Surrogate-model predictions

ML-estimated HSE06 run on wurtzite ZnO, Al_Zn substitution next to a P atom occupying a Zn site finished: complex binding energy for total charge +4 = -1.33 eV
surrogate HSE06 run on silicon, nearest-neighbour configuration of interstitial Cr and the P_Si substitutional defect (remark: shallow levels aren't counted) finished: ε(+1/0) measured down from the conduction band edge = 0.03 eV
surrogate HSE06 run on 2H-MoS2 (space group P63/mmc), extra N atom between lattice sites with Be substituting for Mo as its nearest neighbour (remark: shallow levels aren't counted) finished: +1/0 ionization level above the VBM = 0.08 eV
ML-HSE06 run on HfZrO4 (space group Pc), F_O-Lu_Hf pair, an ordered alloy finished: binding energy (positive if they attract) (between neutral defects) = 5.04 eV
surrogate HSE06 run on anatase TiO2, Na_Ti-K_i pair finished: complex binding energy with E_F at mid-gap = 0.56 eV
surrogate HSE06 run on HfO2 (space group Pca21), Si on O's site next to a vacancy of O finished: binding energy (positive if they attract) (Fermi level at the host's own trapped hole's level) = -1.81 eV
ML-predicted HSE06 run on diamond (C), Co_i defect and the Ge-on-C substitution on neighbouring sites finished: binding energy with pair and constituents neutral = 0.07 eV
estimated r2SCAN run on Ge, I(Ge) diffusing via V(Ge), q = -2, diamond-cubic finished: diffusion barrier = 1.4 eV
estimated r2SCAN run on ZrO2, Cu_i [0], tetragonal finished: migration barrier = 1.43 eV
ML-estimated r2SCAN run on ZrN (space group Fm-3m), Pd on the Zr site paired with a Zr vacancy, rock-salt finished: long-range migration barrier = 3.02 eV
ML-predicted HSE run on beta-trisilicon tetranitride, defect pair of substitutional Hf on the Si site and interstitial vanadium (remark: shallow levels aren't counted) finished: transition level ε(1-/2-) measured from the VBM = 5.23 eV
ML-predicted HSE06 run on α-quartz SiO2, Hf-on-Si substitution as a nearest neighbour of one Fe atom in an interstitial position finished: complex binding energy for total charge +2 = 0.35 eV
ML-predicted hybrid DFT (HSE06) run on zinc-blende Si0.5Ge0.5, complex formed by vanadium at an interstitial site and sodium at an interstitial site, ordered alloy finished: association energy (Na_i^• + vanadium_i^• → (Na_i-vanadium_i)^••, positive means attraction) = -0.01 eV
surrogate HSE06 run on 2H-WSe2 (space group P63/mmc), single Fe atom replacing W immediately neighbouring a vacant W site finished: binding energy in the neutral charge state = 0.44 eV
ML-r2SCAN run on CdTe (space group F-43m), Hf on interstitial sites with charge +3, zinc-blende finished: migration barrier = 1.3 eV
ML-r2SCAN run on CaF2, As(i)(+3), fluorite-type finished: hopping barrier for long-range diffusion = 2.05 eV
ML-predicted HSE06 run on α-Al2O3, Fe_Al-Na_i pair finished: binding energy for Fe_Al(-1) + Na_i(+1) → Fe_Al–Na_i(0) = 0.82 eV
ML-estimated HSE06 run on crystalline InGaZnO4, with Ga and Zn ordered in rows, first-neighbour pair formed by the In_Zn substitutional defect and one As atom in place of a host Ga atom (remark: shallow levels aren't counted) finished: energy of the +3/+1 transition below the conduction band bottom = 0.7 eV
surrogate HSE06 run on wurtzite GaN, interstitial Ga next to interstitial N (remark: shallow levels aren't counted) finished: transition level above valence band (+3/+2) = 0.34 eV
ML-HSE06 run on ZnS, Pd_int in the +3 charge state, zinc-blende finished: kinetic barrier to long-range diffusion = 0.92 eV
surrogate HSE06 run on bulk 2H-WS2, 1NN complex of a vacancy on the W sublattice with substitutional Lu on the W site (remark: shallow levels aren't counted) finished: energy of the -2/-3 transition above the valence band top = 1.31 eV
ML-HSE06 run on cubic Y2O3 (space group Ia-3), 1NN complex of F substituting for O with Cu substituting for Y (remark: shallow levels aren't counted) finished: transition level above valence band (+2/+1) = 0.4 eV
ML-estimated HSE06 run on romarchite (SnO), complex of germanium on the tin site and an Y_Sn substitution finished: binding energy when E_F lies at the valence band's top = 0.09 eV
surrogate HSE06 run on rutile SnO2, vacancy on the O site beside Ti replacing a Sn atom finished: binding energy in the neutral charge state = 0.01 eV
ML-r2SCAN run on fluorite-type NiSi2, Ag_Ni + V_Ni complex finished: kinetic barrier to long-range diffusion = 3.45 eV
ML-predicted HSE06 run on zinc-blende BAs, aluminum on the boron site paired with a niobium atom occupying a boron site finished: binding energy with pair and constituents neutral = 0.12 eV
estimated r2SCAN run on zinc-blende ZnTe, B_Zn–V_Zn complex, q = -1 finished: migration energy = 1.89 eV
estimated HSE06 run on 4H-SiC, F on C's site next to O on Si's site (remark: shallow levels aren't counted) finished: transition level above valence band (+2/+1) = 1.2 eV
ML-r2SCAN meta-GGA run on gallium arsenide, interstitial vanadium diffusion, q=0 finished: migration barrier = 1.06 eV
estimated HSE06 run on MgO (space group Fm-3m), In_Mg substitutional defect immediately neighbouring one H atom in an interstitial position finished: binding energy for In_Mg(0) + H_i(-1) → In_Mg–H_i(-1) = 0.44 eV
surrogate HSE06 run on CuAu-I ordered InGaAs2, Nb in place of one In atom paired with a P atom occupying a Ga site, an ordered alloy finished: energy released by the reaction Nb_In(0) + P_Ga(+2) → Nb_In–P_Ga(+2) = 0.13 eV
estimated r2SCAN run on TaC, Pd_Ta–V_Ta pair, rock-salt finished: migration barrier = 4.48 eV